# Predictions of a model fitted to DFT for possibly hypothetical materials

ML-r2SCAN+rVV10 run on Ge5Se3S7 in No. 46 finished: vibrational free energy (1000 K) = -374 meV/atom
ML-DD-r2SCANH with spin-orbit coupling run on Ba2LaYSb2O10 in No. 1 finished: excess of the least direct gap over the band gap by DD-r2SCANH = 0.176 eV